Predictions of a model fitted to DFT (not first-principles results).

Ir2Rh2Zr7 (#44) was studied in ML-r²SCAN, where its lowest plasma frequency equals 1.7 eV.
GaHf4Zr (#12) was studied in ML-r²SCAN, where its reflectance (633 nm) equals 59 %.
Within ML-r²SCAN, BaZr2NiIr2Ga3 (Amm2) is found to have an interband ε2 (1 eV) of 33.
Al2P2Se6 (Pc) was studied in ML-r²SCAN+rVV10 shifted to the HSE06 gap, where its refractive index at long wavelengths equals 2.6.